MgGaIn2 (P4/mmm) by ML-r2SCAN meta-GGA => intensity reflection coefficient at 650 nm 88.4 %
Li6Be3BiSb3 (C2), at 300 K by ML-r²SCAN+rVV10 => 90% thermal conductivity accumulation frequency 92 1/cm
La65Y2Ni3Mo9 (I4mm) by ML-r2SCAN meta-GGA => imaginary part of the interband dielectric function at 2 eV 23.3
Ir2AlP (Pmc21) by ML-r2SCAN meta-GGA => electrical resistivity times electron mean free path (ρ·λ) for transport along the best axis 11.9 ×10⁻¹⁶ Ω m²
Ti3WRu3 (P2/m) by ML-r2SCAN meta-GGA => smallest principal Drude plasma energy ħω_p 3.04 eV
ScNbGe4 (P4/nmm) by ML-r2SCAN meta-GGA => small-sphere absorption in water over the 400–700 nm range 9.9 μm²/μm³
K2PtS2 (Cmc21) by ML-r²SCAN shifted to the HSE06 gap => predicted E_onset − Eg 0.670 eV
La2Pd2Al (C2/c) by ML-r2SCAN meta-GGA => electrical resistivity times electron mean free path (ρ·λ) for transport along the best axis 20.3 ×10⁻¹⁶ Ω m²